1. Cu6Sn5(001)/Cu2GeSe3(010): ML-r²SCAN+rVV10 with HSE06 band edges (remark: this method failed a lab check) Schottky barrier Φn 0.06 eV
2. NiTe2(0001)/MgGeAs2(001): ML-r²SCAN+rVV10 with HSE06 band edges (remark: this method failed a lab check) Schottky barrier Φn 0.91 eV
3. Ni3Sn4(001)/SrCeN2(10-14): ML-r²SCAN+rVV10 with HSE06 band edges (remark: this method failed a lab check) Schottky barrier Φn 0.51 eV
4. Fe(100)/SrCaSi(100): ML-r²SCAN+rVV10 with HSE06 band edges (remark: this method failed a lab check) Schottky barrier Φn 0.14 eV
5. TiRu(111)/ThO2(111), coincidence cell 2: ML-r²SCAN+rVV10 with HSE06 band edges (remark: this method failed a lab check) Schottky barrier Φn 2.01 eV
6. TiAl3(112)/Si(100): ML-r²SCAN+rVV10 with HSE06 band edges (remark: this method failed a lab check) Schottky barrier Φn 0.54 eV
7. R-3c Ti2O3(01-12) on Pm-3m Sr3BiN(110): ML-r²SCAN+rVV10 with HSE06 band edges (remark: this method failed a lab check) Schottky barrier Φn 0.50 eV
8. LaZn5(10-10)/CdSiAs2(101): ML-r²SCAN+rVV10 with HSE06 band edges (remark: this method failed a lab check) Schottky barrier Φn 0.62 eV
9. WN(0001)/LaYO3(001): ML-r²SCAN+rVV10 with HSE06 band edges (remark: this method failed a lab check) Schottky barrier Φn 2.45 eV
10. TiAl(101)/SiO2(100) [I-42d], coincidence cell 2: ML-r²SCAN+rVV10 with HSE06 band edges (remark: this method failed a lab check) Schottky barrier Φn 2.59 eV
11. V3Sb(100)/AgAlSe2(110): ML-r²SCAN+rVV10 with HSE06 band edges (remark: this method failed a lab check) Schottky barrier Φn 0.70 eV
12. Pt(100)/Na2O(110): ML-r²SCAN+rVV10 with HSE06 band edges (remark: this method failed a lab check) Schottky barrier Φn 1.00 eV
13. ScPt3(100)/RuSb2(010), coincidence cell 2: ML-r²SCAN+rVV10 with HSE06 band edges (remark: this method failed a lab check) Schottky barrier Φn -0.08 eV
14. Pm-3m YbPd(110) on I-42d CuAlSe2(110): ML-r²SCAN+rVV10 with HSE06 band edges (remark: this method failed a lab check) Schottky barrier Φn 0.83 eV
15. I4/mmm Pa(110) on Fd-3m Si(110): ML-r²SCAN+rVV10 with HSE06 band edges (remark: this method failed a lab check) Schottky barrier Φn 0.48 eV
16. HoHg(110)/hexagonal GaN(11-20): ML-r²SCAN+rVV10 with HSE06 band edges (remark: this method failed a lab check; 4f levels left out) Schottky barrier Φn 1.12 eV
17. Fm-3m Rh(100) on P2/c ScNbO4(110): ML-r²SCAN+rVV10 with HSE06 band edges (remark: this method failed a lab check) Schottky barrier Φn 1.66 eV
18. Pm-3m NiAl(110) on P41212 SiO2(100): ML-r²SCAN+rVV10 with HSE06 band edges (remark: this method failed a lab check) Schottky barrier Φn 3.31 eV
19. P-3m1 Sb2Te(0001) on R-3m SrCN2(01-12): ML-r²SCAN+rVV10 with HSE06 band edges (remark: this method failed a lab check) Schottky barrier Φn 3.34 eV
20. YSb(100)/LiNbO2(0001): ML-r²SCAN+rVV10 with HSE06 band edges (remark: this method failed a lab check) Schottky barrier Φn 2.31 eV
21. LaBi(100)/CaMg2Bi2(0001): ML-r²SCAN+rVV10 with HSE06 band edges (remark: this method failed a lab check) Schottky barrier Φn 0.90 eV
22. Nb2GaC(0001)/SiC2N4(111): ML-r²SCAN+rVV10 with HSE06 band edges (remark: this method failed a lab check) Schottky barrier Φn 2.63 eV
23. NbRu(111)/SrZn2As2(0001): ML-r²SCAN+rVV10 with HSE06 band edges (remark: this method failed a lab check) Schottky barrier Φn 0.53 eV
24. Nb3Te(111)/hexagonal MoS2(0001): ML-r²SCAN+rVV10 with HSE06 band edges (remark: this method failed a lab check) Schottky barrier Φn 0.57 eV
25. SrPd5(10-10)/ZnCN2(110): ML-r²SCAN+rVV10 with HSE06 band edges (remark: this method failed a lab check) Schottky barrier Φn 2.65 eV
26. CoSi2(110)/CdO(100), coincidence cell 2: ML-r²SCAN+rVV10 with HSE06 band edges (remark: this method failed a lab check) Schottky barrier Φn -0.97 eV
27. NbB2(10-11)/Al2TiO5(010): ML-r²SCAN+rVV10 with HSE06 band edges (remark: this method failed a lab check) Schottky barrier Φn 0.58 eV
28. ZrIr3(110)/ZnO(11-20): ML-r²SCAN+rVV10 with HSE06 band edges (remark: this method failed a lab check) Schottky barrier Φn 0.15 eV
29. P63/mmc Ti2AlC(0001) on P63/mmc MoTe2(0001): ML-r²SCAN+rVV10 with HSE06 band edges (remark: this method failed a lab check) Schottky barrier Φn 0.41 eV
30. R3m NiS(10-11) on P-43m Ag3TaS4(110): ML-r²SCAN+rVV10 with HSE06 band edges (remark: this method failed a lab check) Schottky barrier Φn 2.05 eV
31. Cu3Au(100)/Ge(100): ML-r²SCAN+rVV10 with HSE06 band edges (remark: this method failed a lab check) Schottky barrier Φn 0.64 eV
32. PtSe2(0001)/TmN(100): ML-r²SCAN+rVV10 with HSE06 band edges (remark: this method failed a lab check; 4f levels left out) Schottky barrier Φn 0.64 eV